Crystal, Symmetry, Functional, Modulus of rigidity (G) [GPa]
Ca35La5Cu32Ag8 intermetallic, "P2, no. 3", ML-r2SCAN, 18.4
Zr6CuAs2, P-62m, ML-r2SCAN, 70
manganese scandium sulfide (MnSc4S7), "P-1, no. 2", ML-r2SCAN, 42.8
scandium gallium silicide (Sc4Ga3Si), "Pmm2, no. 25", ML-PBEsol, 55
magnesium sulfide (Mg4S5), "C2/c, no. 15", ML-r2SCAN, 38.6
scandium nickel silicide (Sc6Ni2Si), "P-62m, no. 189", ML-r2SCAN, 28.4
In2 N1 O1 Zr6, "I4/mmm, no. 139", ML-r2SCAN, 49
indium gallium rhodium sulfide (InGaRhS4), "Imma, no. 74", ML-r2SCAN+rVV10, 31.4